Machine-learning estimates, not calculations

Formula; Method; Remark; Ideal work of separation [J/m²]
Ce(001)–HfO2(−111) (baddeleyite type) interface; estimated r²SCAN+rVV10; this method failed a lab check: a work of adhesion's change between two substrates; 1.83
Ni3B(010) (Pnma)/BaAgP(0001) (P6_3/mmc) junction; estimated r²SCAN+rVV10; this method failed a lab check: work of separation; 2.12
Fm-3m Al(110) on Pnma SrRuO3(010); estimated r²SCAN+rVV10; -; 3.56
TiIr3(111) (Pm-3m)/HgIn(10-14) (R-3m) junction; estimated r²SCAN+rVV10; -; 2.58
P63/mmc Ti3Al(10-10) on Imm2 Cu2GeTe3(121); estimated r²SCAN+rVV10; -; 2.96
Sr(001)–anti-CdI2-type Ta2C(0001) interface; estimated r²SCAN+rVV10; this method has passed no lab check, and failed one on pairs that react; 1.87
FeAl3Si2(100) (Pbcn)/NiAs(10-11) (P6_3/mmc) junction; estimated r²SCAN+rVV10; -; 2.41
Pnnm CuSe2(101) on Fm-3m TbAs(100); estimated r²SCAN+rVV10; -; 0.75